Formula  Symmetry  Theory  Drude plasma energy ħΩ_p [eV]
intermetallic Ba3GaSc12  P4/mmm  ML-r2SCAN meta-GGA  1.65
platinum oxide (Pt2O3)  C2/m  ML-r2SCAN meta-GGA  1.90
calcium copper nitride (Ca8CuN2)  C2/m  ML-r2SCAN meta-GGA  2.38
intermetallic HoTi3Sn  P4/nmm  ML-r2SCAN meta-GGA  2.10
protactinium cobalt carbide (PaCoC)  P42/mmc  ML-r2SCAN meta-GGA  2.21
Ba3In7Ag2SnPd  P1  ML-r2SCAN meta-GGA  3.20
Sc3Ti17Ge2Mo6C9  P4/mmm  ML-r2SCAN meta-GGA  2.58
TaPd4Cu5  P-4  ML-r2SCAN meta-GGA  3.71
intermetallic Fe2Ni5Pd5  C2/m  ML-r2SCAN meta-GGA  5.33
CuCoMnSe3  P21/m  ML-r2SCAN+rVV10  1.75
Fe4SiIr3  I4/mmm  ML-r2SCAN meta-GGA  3.83
intermetallic Sr6In2Ga  Fmmm  ML-r2SCAN meta-GGA  2.99